Estimates, from a fitted model

# ML-estimated band gap [electron-volts]; ML-estimated formation energy [eV/atom]; ML-estimated static dielectric constant; ML-estimated Debye θ [kelvins]; ML-estimated volume per atom [Å³]
Cu$_8$GeSe$_{5.76}$O$_{0.24}$ is 1.03 -0.24 13.7 228 18.21
Ag$_2$SrO$_2$ is 2.78 -1.3 14.1 238 16.56
EuS$_{0.5}$O$_{0.5}$ (Fm$\bar{3}$m) is 1.25 -2.8 19.3 287 21.6
Ag$_{1.4}$Li$_{0.6}$S$_4$SiZn is 3.20 -0.8 8.2 287 20.3
Cs$_2$Cd$_3$S$_4$ is 3.18 -1.0 10.4 177 28.8
Cs2Zr0.08Hf0.92Br6 is 3.97 -2.0 7.7 123 35.5
CsY$_9$(Zn$_2$S$_9$)$_2$ is 2.66 -2.0 12.6 294 23.9
GeBAs is 1.16 -0.08 12.5 530 16.06